Machine-learning estimates, not calculations

Q: What does estimated r²SCAN+rVV10 give for CrB-type NiB(111) on a monoclinic As₂Te₃(001) substrate (remark: this method failed a lab check: work of separation)?
A: The work of separation is 0.83 J/m².

Task: estimate the estimated r²SCAN+rVV10 result for tetragonal V₅Si₃(101) on a fcc Ag(110) substrate.
Answer: work of separation 2.28 J/m²

Task: estimate the estimated r²SCAN+rVV10 result for Fm-3m Mg2Sn(110) on F-43m ZnSe(110).
Answer: work of separation 0.5 J/m²

Task: estimate the estimated r²SCAN+rVV10 result for orthorhombic GeS(100) on a cubic C(110) substrate.
Answer: work of separation 2.04 J/m²

Q: What does estimated r²SCAN+rVV10 give for bcc Nb(110) on an orthorhombic LaGaO₃(001) substrate (remark: this method failed a lab check: work of separation)?
A: The work of separation is 2.72 J/m².

Task: estimate the estimated r²SCAN+rVV10 result for orthorhombic GeS(100) on an orthorhombic AlTaO₄(001) substrate.
Answer: work of separation 0.39 J/m²

Q: What does estimated r²SCAN+rVV10 give for monoclinic NbAs₂(10-1) on a rock-salt NaI(100) substrate (remark: this method failed a lab check: work of separation)?
A: The work of separation is 0.29 J/m².

Q: What does estimated r²SCAN+rVV10 give for Fm-3m PtIn2(111) on P63mc AlN(10-10) (remark: this method failed a lab check: work of separation)?
A: The work of separation is 1.27 J/m².

Q: What does estimated r²SCAN+rVV10 give for Re(0001)/Al₂O₃(100) (β-gallia structure) (remark: this method failed a lab check: a work of adhesion's change between two substrates)?
A: The work of separation is 0.84 J/m².

Q: What does estimated r²SCAN+rVV10 give for monoclinic CuAl(10-1) on an orthorhombic AgCuS(001) substrate (remark: this method failed a lab check: work of separation)?
A: The work of separation is 2.04 J/m².

Q: What does estimated r²SCAN+rVV10 give for tetragonal Hf₂Ge(211) on a rhombohedral Pt₂Te₃(0001) substrate?
A: The work of separation is 1.41 J/m².

Q: What does estimated r²SCAN+rVV10 give for Re(0001)/Li₃PO₄(010) (lithiophosphate type) (remark: this method failed a lab check: a work of adhesion's change between two substrates)?
A: The work of separation is 0.69 J/m².

Q: What does estimated r²SCAN+rVV10 give for Imm2 Cu2SnTe3(010) on R-3m CsICl2(01-12) (remark: this method failed a lab check: work of separation)?
A: The work of separation is 0.29 J/m².

Task: estimate the estimated r²SCAN+rVV10 result for tetragonal ZrO₂(001) on a tetragonal ThOTe(001) substrate.
Answer: work of separation 0.28 J/m²

Q: What does estimated r²SCAN+rVV10 give for bcc Na(100) on a cubic Mg₃NF₃(100) substrate (remark: this method failed a lab check: work of separation)?
A: The work of separation is 0.57 J/m².

Q: What does estimated r²SCAN+rVV10 give for Pnma PdSi(011) on P63/mmc Ti2InN(0001)?
A: The work of separation is 3.89 J/m².

Task: estimate the estimated r²SCAN+rVV10 result for B2 VTc(100) on an orthorhombic RuB₂(001) substrate.
Answer: work of separation 5.78 J/m²

Q: What does estimated r²SCAN+rVV10 give for Li(110)/MoO₂(010) (tugarinovite type) (remark: this method has passed no lab check, and failed one on pairs that react)?
A: The work of separation is 2.58 J/m².

Q: What does estimated r²SCAN+rVV10 give for P63/mmc MoS2(0001) on Pnma PbBi2S4(001)?
A: The work of separation is 0.26 J/m².

Task: estimate the estimated r²SCAN+rVV10 result for tetragonal Pt₃Ge(112) on a cubic BP(110) substrate (remark: this method failed a lab check: work of separation).
Answer: work of separation 2.8 J/m²

Task: estimate the estimated r²SCAN+rVV10 result for hexagonal Nd(0001) on a rhombohedral BiI₃(0001) substrate (remark: this method failed a lab check: work of separation).
Answer: work of separation 1.33 J/m²

Q: What does estimated r²SCAN+rVV10 give for antiperovskite Ti₃InN(100) on a tetragonal Fe₂B(101) substrate?
A: The work of separation is 4.05 J/m².

Q: What does estimated r²SCAN+rVV10 give for cubic Nb₃Sn(100) on a cubic LaPd₃(100) substrate?
A: The work of separation is 4.15 J/m².

Q: What does estimated r²SCAN+rVV10 give for cubic ScPd₃(100) on an orthorhombic AlInN₂(010) [wurtzite (10-10)] substrate (remark: this method failed a lab check: work of separation)?
A: The work of separation is 2.89 J/m².